Estimates for ideal, clean interfaces

ML-estimated r2SCAN+rVV10 predicts that hexagonal WN(0001)/cubic TbHg(111) has a work of separation of 4 J/m².
ML-estimated r2SCAN+rVV10 gives cubic V₃Sb(110)/cubic Rb₂S(111) (remark: this method failed a lab check: work of separation) a work of separation of 0.92 J/m².
ML-estimated r2SCAN+rVV10 predicts that MAX-phase Ti₂AlN(0001)/SiC(111)A [F4̄3m] (remark: this method failed a lab check: work of separation) has a work of separation of 5.23 J/m².
ML-estimated r2SCAN+rVV10 predicts that orthorhombic Ti₆Ge₅(110)/cubic ScPt(110) has a work of separation of 2.59 J/m².
ML-estimated r2SCAN+rVV10 predicts that a Rh(111) coating on Nb₂C(011̄2) (anti-CdI2 structure) (remark: this method has passed no lab check, and failed one on pairs that react) has a work of separation of 4.47 J/m².
ML-estimated r2SCAN+rVV10 predicts that orthorhombic Y₃Ge₅(010)/pyrochlore Bi₂Ir₂O₇(100) has a work of separation of 2.59 J/m².
ML-estimated r2SCAN+rVV10 predicts that MoSi2-type TaNi₂(110)/bcc Mo(111) has a work of separation of 5.01 J/m².
ML-estimated r2SCAN+rVV10 predicts that β-Ta₂N(101̄0)/tetragonal Ba₃SiO₅(112) (remark: this method failed a lab check: work of separation) has a work of separation of 1.06 J/m².
ML-estimated r2SCAN+rVV10 predicts that cubic ScPt₃(100)/L10 NbIr(101) has a work of separation of 4.48 J/m².
ML-estimated r2SCAN+rVV10 gives monoclinic NbSb₂(101̄)/orthorhombic Te₂SO₇(010) (remark: this method failed a lab check: work of separation) a work of separation of 0.19 J/m².
ML-estimated r2SCAN+rVV10 predicts that hexagonal TiB₂(101̄2)/tetragonal BAsO₄(100) (remark: this method failed a lab check: work of separation) has a work of separation of 3.01 J/m².
ML-estimated r2SCAN+rVV10 predicts that B1 NaI(110)/δ-ZnCl₂(010) has a work of separation of 0.46 J/m².